# Approximate values from a learned model for materials that may not exist (not first-principles results)

When PbPaCl₆ in No. 12 is calculated with ML-r²SCAN+rVV10, the estimated energy gap is 1.11 eV.
When CuTiTeS in I212121 is calculated with ML-DFT-r2SCAN, the direction-averaged phonon thermal conductivity of the isotopically pure crystal at 300 K from the Boltzmann transport equation with r2SCAN is 2.26 W m⁻¹ K⁻¹.
We ran ML-r²SCAN with HSE06 band edges on GaN(0001) contacted by Zr₂Cu (remark: this method failed a lab check) and found that its Schottky barrier height for electrons is 1.01 eV.
We ran ML-DFT-r2SCAN on the (010) surface of Ga₂TlAsSe₃ in No. 8 and found that its VBM depth below vacuum is 5.48 eV.
When Mg₂Ti₃Pd₁₇Au₆ in No. 123 is calculated with ML-DFT-r2SCAN, the unscreened plasma frequency is 3.28 eV.
When the (101̄) surface of TiGe₇O₁₆ in No. 3 (from the bulk band edges) is calculated with ML-DFT-r2SCAN, the VBM depth below vacuum is 8.72 eV.
We ran ML-DFT-r2SCAN on HfY on amorphous SiO2 (remark: a learned potential made the glass) and found that its unrelaxed work of adhesion is 3.14 J/m^2.
When Ca₇Cd₂₅Al₁₆P₁₆S₃₂ in No. 160 is calculated with ML-r²SCAN+rVV10, the elastic shear modulus is 23.8 GPa.
We ran ML-DFT-r2SCAN on amorphous ZnO–SiO₂–WO₃ (46 mol% ZnO, 38 mol% SiO₂, 16 mol% WO₃) (remark: a learned potential made the glass) and found that its static relative permittivity is 8.1.
We ran ML-r²SCAN+rVV10 with HSE06 band edges on a SrCN₂(011̄2)/Ge(111) heterostructure and found that its hole barrier from the film into the substrate is -2.67 eV.
When amorphous Si23Sb13Se28Te36 is calculated with ML-DFT-HSE06 (remark: a learned potential made the glass), the estimated band gap Eg excluding band-tail states is 2.00 eV.
When a film of LaTl on Al₂O₃, with 7 interfacial O atoms per nm² is calculated with ML-DFT-r2SCAN (remark: a learned potential made the glass; this method failed a lab check), the effective metal work function is 3.74 eV.
When single-layer PtSe₂ supported on IrTe₂ is calculated with ML-r²SCAN+rVV10 with HSE06 band edges (remark: this method failed a lab check), the Schottky barrier height for electrons is 0.81 eV.
When Znᵢ in Hg₄BeSe₅ in No. 82 is calculated with an ML model of the study of a defect (r²SCAN+rVV10, against HSE06's band edges) (remark: further charges may be stable), the ΔEf of the defect at midgap under optimal growth conditions for its formation is 0.56 eV.
We ran ML-DFT-HSE06 on Ca₂SnS₃ in No. 71 and found that its ε_inf is 7.37.
We ran ML-r²SCAN+rVV10 on the (110) surface of BaCdGeTe₄ in No. 40 and found that its surface energy σ is 0.38 J/m^2.
We ran ML-DFT-r2SCAN on Li₂Sn₅ in No. 127 and found that its intraband plasma energy at the r2SCAN level is 7.11 eV.
When Tb₈S₇O in No. 194 is calculated with ML-DFT-r2SCAN, the room-temperature resistivity is 63 μΩ·cm.
We ran ML-r²SCAN+rVV10 on NaTaO₃(010) covered by RuAl(110) (remark: this method failed a lab check) and found that its interface separation energy is 0.69 J/m^2.
We ran ML-r²SCAN with HSE06's shift on amorphous Y79La13Al8 oxide (remark: a learned potential made the glass; this method failed a lab check) and found that its estimated E_Tauc is 5.28 eV.
When V_Mg in Mg₃TeO₂ in No. 9 is calculated with ML-r²SCAN+rVV10 with HSE06 band edges (remark: further charges may be stable), the charge-state transition level (0/-1) referenced to the VBM is 1.08 eV.
When a RuS₂(100)/MgTi₂O₅(001) heterostructure is calculated with ML-r²SCAN+rVV10 with HSE06 band edges, the hole barrier from the film into the substrate is 1.26 eV.
When Y_Cd in ordered Cd₀.₅Zn₀.₅Te in No. 8 is calculated with ML-DFT-HSE06 (remark: further charges may be stable), the charge-state transition level (+1/0) referenced to the VBM is 1.81 eV.
We ran ML-HSE06 with spin–orbit coupling on the junction between CdSTe (Te fraction 0.1875) and InAlAs (In fraction 0.8125), (001) orientation, at the in-plane lattice constant of InAs₀.₂₅P₀.₇₅ (remark: this method failed a lab check) and found that its electron barrier from the first layer into the second layer is -0.02 eV.